Surrogate-model predictions

When Fm-3m LiF(100) on I-42d ZnGeAs2(110) is calculated with ML-r2SCAN+rVV10, the work of separation is 0.2 J/m². When the cubic ScF$_{3}$ (100)/tetragonal Ba$_{3}$TiS$_{5}$ (001) interface is calculated with ML-r2SCAN+rVV10, the work of separation is 1 J/m². When the fluorite-type NiSi$_{2}$ (111)/cubic Laves phase ScNi$_{2}$ (110) interface is calculated with ML-r2SCAN+rVV10, the work of separation is 4.2 J/m². We ran ML-r2SCAN+rVV10 on the rhombohedral CsICl$_{2}$ (01$\bar{1}$2)/orthorhombic Li$_{2}$PdO$_{2}$ (001) interface and found that its work of separation is 0.3 J/m².